Ti4Ag7Ge6 (Im-3m) | ML-r2SCAN | daylight through a 10 nm film: 20.6 %
BaAg$_{4}$Ga$_{2}$ (No. 136) | ML-r2SCAN | daylight through a 10 nm film: 27.3 %
Mg$_{12}$Cu$_{3}$In (No. 123) | ML-r2SCAN | daylight through a 10 nm film: 21.5 %
NbCo$_{3}$Te$_{2}$ (No. 191) | ML-r2SCAN | daylight through a 10 nm film: 21.6 %